Machine-learning estimates, not calculations

With estimated HSE, we obtain for the potassium–lithium complex (K_{i}–Li_{i}) in o-hafnium(IV) oxide (No. 29) a binding energy (positive if they attract) (K_i(-1) + Li_i(-1) → K_i–Li_i(-2)) of 0.47 eV.
Calculations on V_{Si}-mediated Au_{Si} diffusion in 3C-carborundum (No. 216) (q=-1) with ML-estimated HSE yield a migration barrier of 4.75 eV.